Machine-learning estimates for possibly hypothetical materials (not first-principles results).

[ML-r2SCAN] NbV6Mo (space group Amm2): estimated band-gap energy = 0.00 eV
[ML-r2SCAN+rVV10] F5Mn (space group I4/m): estimated band-gap energy = 0.36 eV
[ML-r2SCAN] V6Zn7 (space group R-3m), interchange of one V atom and one Zn atom, charge: 0: defect formation energy E_form of a closely spaced antisite pair = 0.91 eV
[ML-r2SCAN+rVV10] Rb2S2Sn (space group Ibam), (Sn_Rb + Rb_Sn) defect complex, charge: 0: defect formation energy E_form of a closely spaced antisite pair = 1.88 eV
[ML-r2SCAN] Al3As5SnZn (space group C222), at 300 K: isotopically pure lattice thermal conductivity = 23.5 W/m·K
[ML-r2SCAN+rVV10] BEuO3 (space group R-3c): isotopically pure average lattice thermal conductivity at 300 K (r2SCAN, BTE) = 3.9 W/m·K
[ML-r2SCAN] crystalline WAlC2 on amorphous Al2O3 with 4.5 O/nm² between them (remark: a learned potential made the glass; this method failed a lab check): effective metal work function = 4.10 eV
[ML-HSE06] Ca3C16IBr (space group R3m): estimated band-gap energy = 0.00 eV
[ML-r2SCAN] Ba6Mo5Sn (space group Immm): estimated band-gap energy = 0.00 eV
[ML-RPBE] (21-31)-oriented AlCCa surface (space group R-3m): energy of carbon adsorption with the revised Perdew–Burke–Ernzerhof (RPBE) functional = 2.60 eV
[ML-r2SCAN+rVV10] amorphous 66.7TiO2·23.3La2O3·10Ta2O5 (remark: a learned potential made the glass): density = 5.62 g/cm³
[ML-r2SCAN+rVV10] a-Zr46Sb28Se26 (remark: a learned potential made the glass): density = 6.19 g/cm³
[ML-HSE06] Sr2H3Br (space group P-3m1), (0001) surface, from the bulk band edges: valence band maximum below the vacuum level = 5.32 eV
[ML-r2SCAN] a-Ge6Sb15Te79 (remark: a learned potential made the glass): zero-frequency dielectric constant = 40.6
[ML-r2SCAN] Co4Fe4Mn4P3Te3 (space group P63/mmc): bulk modulus K = 105 GPa
[ML-HSE06] Cu12Mo5O24Os (space group P1): estimated band-gap energy = 1.33 eV
[ML-r2SCAN with HSE06's shift] a-Ta0.64K0.36O1.124N0.437 (remark: a learned potential made the glass; this method failed a lab check): estimated Tauc gap = 3.57 eV
[ML-r2SCAN] Al6NTi10 (space group P-31m): shear modulus of elasticity = 79 GPa
[ML-r2SCAN] RuY/a-Al2O3 (remark: a learned potential made the glass; this method failed a lab check): effective metal work function = 3.37 eV
[ML-r2SCAN] La8O32PtTa6U (space group P1), at 300 K: isotopically pure lattice thermal conductivity = 2.56 W/m·K
[ML-r2SCAN] (0001)-oriented Pd2SiTe3 surface (space group P-3m1): work function φ = 4.91 eV
[ML-r2SCAN] AlB2FeNi4Sc2 (space group P4/mbm): bulk modulus K = 168 GPa
[ML-r2SCAN+rVV10] TiAl(101) on C(110) (diamond structure) (remark: this method failed a lab check): work of separation (WoS) = 5.09 J/m^2
[ML-HSE06] BaCaSn2Sb4 (space group Cm): estimated band-gap energy = 0.00 eV